Machine-learning estimates, not calculations

Within ML-estimated r²SCAN+rVV10, tetragonal Mo₂N(101) on top of tetragonal ZrH₂(101) is found to have a work of interfacial separation of 3.06 J/m^2.
cubic Cu(100) on top of hexagonal TiB₂(0001) was studied in ML-estimated r²SCAN+rVV10, where its work of interfacial separation equals 4.67 J/m^2.
Within ML-estimated r²SCAN+rVV10, monoclinic TiS₃(101) on top of monoclinic HfS₃(001) is found to have a work of interfacial separation of 0.26 J/m^2.
tetragonal Ba₃In₂O₆(001) on top of trigonal Se(10-10) was studied in ML-estimated r²SCAN+rVV10, where its work of interfacial separation equals 0.47 J/m^2.
hexagonal WC(10-11) on top of cubic PrMg(100) was studied in ML-estimated r²SCAN+rVV10, where its work of interfacial separation equals 3.43 J/m^2.
rhombohedral Ti₂O₃(11-20) on top of tetragonal NiF₂(100) was studied in ML-estimated r²SCAN+rVV10 (remark: this method failed a lab check: work of separation), where its work of interfacial separation equals 2.3 J/m^2.
orthorhombic V₃B₄(110) on top of hexagonal VP(10-10) was studied in ML-estimated r²SCAN+rVV10, where its work of interfacial separation equals 3.09 J/m^2.
Within ML-estimated r²SCAN+rVV10, hexagonal TiSe(10-10) on top of cubic Ta₃Al₂C(110) is found to have a work of interfacial separation of 2.43 J/m^2.
Within ML-estimated r²SCAN+rVV10, cubic Nb(110) on top of orthorhombic PrScO₃(001) (remark: this method failed a lab check: work of separation) is found to have a work of interfacial separation of 2.21 J/m^2.
Within ML-estimated r²SCAN+rVV10, cubic Co₂MnAl(100) on top of cubic Ir(111) is found to have a work of interfacial separation of 5.58 J/m^2.
orthorhombic K₂SO₄(001) on top of orthorhombic InS(010) was studied in ML-estimated r²SCAN+rVV10, where its work of interfacial separation equals 0.2 J/m^2.
Within ML-estimated r²SCAN+rVV10, cubic HfO₂(111) on top of tetragonal CaCrO₄(100) is found to have a work of interfacial separation of 1.01 J/m^2.
Within ML-estimated r²SCAN+rVV10, cubic Pd₃Sn(100) on top of orthorhombic PtGe₂(110) is found to have a work of interfacial separation of 3.21 J/m^2.
hexagonal Pd₂Si(11-21) on top of cubic Ir₃Ge₇(110) was studied in ML-estimated r²SCAN+rVV10, where its work of interfacial separation equals 2.47 J/m^2.
Within ML-estimated r²SCAN+rVV10, tetragonal Ba₂Nb₅O₉(001) on top of tetragonal Zr₃Te(100) is found to have a work of interfacial separation of 2.2 J/m^2.
the CoAl(110)/zircon-type YPO₄(100) interface was studied in ML-estimated r²SCAN+rVV10 (remark: this method failed a lab check: a work of adhesion's change between two substrates), where its work of separation (WoS) equals 0.77 J/m^2.